Estimates for ideal, clean interfaces

| formula | theory | remark | work of separation [J/m²] |
|---|---|---|---|
| ZnAl₂S₄ (100) [Fd3̄m] on a BAs (100) [F4̄3m] substrate | ML-r2SCAN+rVV10 | - | 1.71 |
| TbMg (111) [Pm3̄m] on a Ta₂O₅ (100) [C2/c] substrate | ML-r2SCAN+rVV10 | this method failed a lab check: work of separation | 2.39 |
| AlInAs₂ (001) [P4̄m2] [zincblende (100)] on a PdP₂O₆ (010) [Pmna] substrate | ML-r2SCAN+rVV10 | - | 0.71 |
| LaPt₂ (110) [Fd3̄m] on a LaAlO₃ (112̄0) [R3̄c] substrate | ML-r2SCAN+rVV10 | this method failed a lab check: work of separation | 1.98 |
| HfRu (100) [Pm3̄m] on a ZnTe (110) [F4̄3m] substrate | ML-r2SCAN+rVV10 | this method failed a lab check: work of separation | 2.14 |
| P-3m1 Ti2O(10-10) on Fm-3m MgO(100) | ML-r2SCAN+rVV10 | this method failed a lab check: work of separation | 1.78 |
| Ru (0001) [P6₃/mmc] on a SrZn₂P₂ (0001) [P3̄m1] substrate | ML-r2SCAN+rVV10 | this method failed a lab check: work of separation | 2.41 |
| Ir₂Si (100) [Pnma] on a MoSe₂ (0001) [P6₃/mmc] substrate | ML-r2SCAN+rVV10 | this method failed a lab check: work of separation | 1.38 |
| Cu₂ZnSnS₄ (001) [I4̄] on a SrMoO₄ (001) [I4₁/a] substrate | ML-r2SCAN+rVV10 | - | 0.86 |
| Ca (111) [Fm3̄m] on a Ni₃N (0001) [P6₃22] substrate | ML-r2SCAN+rVV10 | - | 3.16 |
| CsBr (110) [Pm3̄m] on a KLaS₂ (101̄4) [R3̄m] substrate | ML-r2SCAN+rVV10 | - | 0.38 |
| WB (001) [I4₁/amd] on a TlSbTe₂ (112̄0) [R3̄m] substrate | ML-r2SCAN+rVV10 | this method failed a lab check: work of separation | 1.25 |
| Ca₄P₂O (001) [I4/mmm] on a SnTe (100) [Fm3̄m] substrate | ML-r2SCAN+rVV10 | - | 1.03 |
| Fm-3m YSe(100) on R-3m Ba2NF(0001) | ML-r2SCAN+rVV10 | this method failed a lab check: work of separation | 0.97 |
| NaRhO₂ (101̄4) [R3̄m] on a MgF₂ (110) [P4₂/mnm] substrate | ML-r2SCAN+rVV10 | - | 0.89 |
| TaIr₃ (110) [Pm3̄m] on a Si (111) [Fd3̄m] substrate | ML-r2SCAN+rVV10 | this method failed a lab check: work of separation | 4.63 |
| LaSb (100) [Fm3̄m] on a Na₂PtO₂ (010) [Immm] substrate | ML-r2SCAN+rVV10 | this method failed a lab check: work of separation | 0.92 |
| Fd-3m LiZn(100) on P4/mcc NbTe4(100) | ML-r2SCAN+rVV10 | - | 1.25 |
| CoSn₂ (101) [I4/mcm] on a Ba₂Nb₅O₉ (001) [P4/mmm] substrate | ML-r2SCAN+rVV10 | - | 1.1 |
| ZrTe₃ (001) [P2₁/m] on a BaGeF₆ (011̄2) [R3̄m] substrate | ML-r2SCAN+rVV10 | this method failed a lab check: work of separation | 0.28 |
| Mg (0001) [P6₃/mmc] on a Nb₃Ge (111) [Pm3̄n] substrate | ML-r2SCAN+rVV10 | - | 2.09 |
| Mo₂C (010) [Pbcn] on a BiGaO₃ (100) [Pcca] substrate | ML-r2SCAN+rVV10 | this method failed a lab check: work of separation | 2.63 |
| KH (100) [Fm3̄m] on a SnO₂ (100) [P4₂/mnm] substrate | ML-r2SCAN+rVV10 | - | 0.61 |
| YNiBi (110) [F4̄3m] on a SmSF (001) [P4/nmm] substrate | ML-r2SCAN+rVV10 | - | 1.24 |
| Pnna SnWO4(010) on Fm-3m LiF(100) | ML-r2SCAN+rVV10 | - | 0.18 |
| CuAu (101) coating on PdSi (111) | ML-r2SCAN+rVV10 | this method has passed no lab check, and failed one on pairs that react | 2.23 |
| BaNb₄O₆ (001) [P4/mmm] on a CdSiAs₂ (101) [I4̄2d] substrate | ML-r2SCAN+rVV10 | this method failed a lab check: work of separation | 0.61 |
| Pm-3n Nb3Pt(100) on Fm-3m KF(100) | ML-r2SCAN+rVV10 | this method failed a lab check: work of separation | 0.93 |
| Xe (111) [Fm3̄m] on a Si (110) [Fd3̄m] substrate | ML-r2SCAN+rVV10 | - | 0.19 |
| Pm-3m YPd3(111) on F-43m AlAs(110) | ML-r2SCAN+rVV10 | this method failed a lab check: work of separation | 1.85 |
| Rb₂CaH₄ (001) [I4/mmm] on a BeF₂ (101̄1) [P3₁21] substrate | ML-r2SCAN+rVV10 | - | 0.36 |
| CuAu (001) [P4/mmm] on a MoSi₂ (001) [I4/mmm] substrate | ML-r2SCAN+rVV10 | - | 3.63 |